Estimated by a model fitted to DFT

Crystal; Space group; Case; Functional; Result
diamond cubic silicon; Fd-3m; Be_Si–As_Si pair; surrogate HSE06; E_bind ((As_Si-Be_Si)[−] formed from As_Si[+] + Be_Si[2−], positive if bound) 1.12 eV
h-BN; P63/mmc; Be on B's site next to Zr on B's site; ML-HSE06; E_bind (neutral pair from neutral constituents, positive if bound) 4.33 eV
monoclinic zirconia; P21/c; Y_Zr–Fe_Zr pair; ML-predicted HSE06; E_bind ((Fe_Zr-Y_Zr)[+] formed from Fe_Zr[+] + Y_Zr[0], positive if bound) 0.53 eV
alpha-quartz SiO2; P3221; Se on O's site next to interstitial H; estimated HSE06; E_bind ((Se_O-H_i)[2+] formed from Se_O[+] + H_i[+], positive if bound) -0.92 eV
ferroelectric orthorhombic hafnium oxide; -; Si_Hf–Na_Hf pair; ML-HSE06; E_bind ((Na_Hf-Si_Hf)[3−] formed from Na_Hf[3−] + Si_Hf[0], positive if bound) 0.86 eV
theta-alumina; -; C_i–Ti_Al pair; ML-HSE06; E_bind (E_F at the VBM, positive if bound) -1.75 eV
diamond-cubic germanium; Fd-3m; Li_i–As_Ge pair; surrogate HSE06; E_bind ((As_Ge-Li_i)[0] formed from As_Ge[+] + Li_i[+] + 2 e⁻, positive if bound) 0.05 eV
4H-SiC; P63mc; Be on C's site next to Sb on Si's site; ML-HSE06; E_bind (neutral pair from neutral constituents, positive if bound) 3.6 eV